ML estimates for possibly hypothetical materials (not first-principles results)

ML-HSE06 predicts that Li at the Ca position in ordered Ba0.5Ca0.5O (space group Pnma) (remark: further charges may be stable) has a trap level E_t − E_v (1−/0) of 0.6 eV.
ML-r²SCAN predicts that a C interstitial in diamond (C) (remark: further charges may be stable) has a trap level E_t − E_v (1−/0) of 3.6 eV.
ML-HSE06 predicts that Cl at the O position in Bi2O2(SO4) (space group C2/c) (remark: further charges may be stable) has a trap level E_t − E_v (1−/0) of 3.6 eV.
ML-r2SCAN with HSE06 band edges gives N at the O position in BaHfSi3O9 (space group P-6c2) (remark: further charges may be stable) a trap level E_t − E_v (1−/0) of 2.6 eV.